Machine-learning estimates, not calculations

Nb3B2(100) on a NiSb2(010) substrate by ML-estimated r2SCAN+rVV10 => work of separation 2.86 J/m²
Ta2Ni(110) on a TlInTe2(100) substrate by ML-estimated r2SCAN+rVV10 (remark: this method failed a lab check: work of separation) => work of separation 2.14 J/m²
CrB4(001) on a CaCN2(01-12) substrate by ML-estimated r2SCAN+rVV10 (remark: this method failed a lab check: work of separation) => work of separation 1.24 J/m²
Immm V3B4(001) on P63mc CdBr2(0001) [4H polytype] by ML-estimated r2SCAN+rVV10 (remark: this method failed a lab check: work of separation) => work of separation 1 J/m²